Estimates, from a fitted model

Columns: ML-estimated enthalpy of formation [eV/at.]; ML-estimated linear thermal expansion coefficient [ppm/°C]; ML-estimated Debye θ [K]; ML-estimated thermal conductivity k [W/(m K)]
TiH5C5O3: -0.64, 24, 328, 2.39
Mg3P (magnesium phosphide): -0.45, 18, 452, 19.8
AgTe2 (silver telluride) (P-3m1, No. 164): -0.05, 18, 164, 7.9
Ga2Au5F21 (gallium gold fluoride): -1.54, 23, 193, 1.57
H4Rb6S4 (P21/c, No. 14): -0.97, 31, 176, 1.17
Ti-In compound Ti4In: -0.16, 10, 366, 5.9
SrP0.75V0.25O2.9: -3.08, 11, 442, 1.69
BaTiWO6: -2.92, 7.6, 368, 2.28
BF22KSi3Tl6: -2.81, 28, 176, 0.65
Bi10H14La: 0.02, 22, 147, 4.12
Cr3N4 (chromium nitride): -0.52, 8, 755, 15.4
Cl5Ge2N: -0.89, 24, 158, 1.53
LiMgF3: -3.63, 20, 634, 6.8
Na2FeSnSe4 (sodium iron tin selenide): -0.77, 17, 185, 1.20
Cu-W compound Cu4W3 (I4/mmm, No. 139): 0.17, 9, 339, 40.9
Ag4INbO4: -1.14, 17, 177, 0.470
ZrCl0.4305Br2.4395: -1.71, 28, 152, 1.20
Y5Si24 (yttrium silicide): -0.22, 7.6, 493, 14.6
Ti5O3 (titanium oxide): -2.20, 10, 602, 8.7
CuC6: 0.33, 8.0, 565, 65
NaNbTl4O9 (sodium niobium thallium oxide): -1.43, 14, 281, 1.39
W0.98Nb0.02O2.941 (tungsten niobium oxide): -2.19, 5.0, 389, 7.2
Cl6K2NaNd: -2.41, 32, 210, 0.94
Zr-Co-Pd compound ZrCo0.03Pd2.97: -0.85, 11, 353, 32.2